Learned estimates of DFT results for materials that may not exist (not simulated directly)

Compound	Symmetry	Case	Theory	Work function φ [eV]
rhombohedral Mg5B2	No. 166	(01-12) surface plane	ML-r2SCAN	3.56
Zr5S4	I4/m	(100) surface	ML-r2SCAN	3.36
cubic CuNaBe2	No. 225	(111) surface plane	ML-r2SCAN	2.65
TaV	P4/nmm	(001) surface	ML-r2SCAN	3.73